Estimates for ideal, clean interfaces

Task: estimate the ML-predicted r2SCAN+rVV10 result for P63mc ZnO(11-20) on Pnma LaInO3(110).
Answer: work of separation 1.63 J m-2

Task: estimate the ML-predicted r2SCAN+rVV10 result for orthorhombic Nb₃B₄ (001)/L12 NbRh₃ (110).
Answer: work of separation 5.2 J m-2